| compound | space group | case | theory | E_vac − E_VBM [eV] |
|---|---|---|---|---|
| rhombohedral Cs2KPu3O12 | R-3m | (10-17) surface plane, from the bulk band edges | ML-r²SCAN+U | 5.93 |
| orthorhombic Sr8Ti2P6N16O | P222 | (111) surface plane, from the bulk band edges | ML-HSE06 | 3.65 |
| GeNCl | Cmc21 | (010) surface, from the bulk band edges | ML-r²SCAN+rVV10 | 7.67 |
| cubic Ra2LuSbO6 | Fm-3m | (110) surface plane, from the bulk band edges | ML-r2SCAN | 6.17 |
| hexagonal Ba3GaN3 | P6_3/m | (10-11) surface plane, from the bulk band edges | ML-HSE06 | 2.40 |
| orthorhombic PbNb2O6 | Pbcn | (100) surface plane, from the bulk band edges | ML-r2SCAN | 5.32 |
| monoclinic Ce2Te7O17Cl2 | P2/c | (10-1) surface plane, from the bulk band edges | ML-HSE06 | 7.34 |
| TlInW2O8 | P-3m1 | (01-12) surface, from the bulk band edges | ML-r2SCAN | 7.96 |